Predictions of a model fitted to DFT (not calculations):

Within ML-r2SCAN+U+rVV10 and HSE06, monoclinic FeC2O4·2H2O is found to have a high-frequency dielectric constant ε∞ of 2.6. Within ML-r2SCAN meta-GGA, Fe3In4Se12Si2Te2Tl [P-1] is found to have a high-frequency dielectric constant ε∞ of 8. Within ML-r2SCAN meta-GGA, Ti(TeO3)2 [P21] is found to have a high-frequency dielectric constant ε∞ of 4.6. AsKO6Pu [P-1] was studied in ML-r2SCAN meta-GGA, where its ε∞ (r2SCAN) equals 3.2. Within ML-r2SCAN meta-GGA, Hf3Zn18Se8S16 [P2/m] is found to have a high-frequency dielectric constant ε∞ of 6.2. Within ML-HSE06 hybrid DFT, Mn2O4Si [Fd-3m] is found to have a high-frequency dielectric constant ε∞ of 3.5. In7S17Sr [P-1] was studied in ML-r2SCAN meta-GGA, where its ε∞ (r2SCAN) equals 6.3. Al2CsI7 [Pnma] was studied in ML-r2SCAN and r2SCAN+rVV10, where its high-frequency dielectric constant ε∞ equals 3.5. Within ML-r2SCAN meta-GGA, At6KrTiV [R3] is found to have a high-frequency dielectric constant ε∞ of 6.8. Cl10O13Rb4Ti4W4 [P2_1] was studied in ML-HSE06 hybrid DFT, where its high-frequency dielectric constant ε∞ equals 3.7. ScPSe4 [C2/m] was studied in ML-HSE06 hybrid DFT, where its high-frequency dielectric constant ε∞ equals 6.3. Within ML-HSE06 hybrid DFT, Ag4Ba2Cu3F22Fe2Mg [P-1] is found to have a high-frequency dielectric constant ε∞ of 2.6. Within ML-HSE06 hybrid DFT, KNdSe2 [R-3m] is found to have a high-frequency dielectric constant ε∞ of 5.0. F3Ga [Pm-3m] was studied in ML-r2SCAN+U and HSE06, where its high-frequency dielectric constant ε∞ equals 2.0. Within ML-HSE06 hybrid DFT, Cr6NiO22Y2Zn [R3] is found to have a high-frequency dielectric constant ε∞ of 3.7. CdPdF4 [I4/mcm] was studied in ML-r2SCAN meta-GGA, where its high-frequency dielectric constant ε∞ equals 3.1.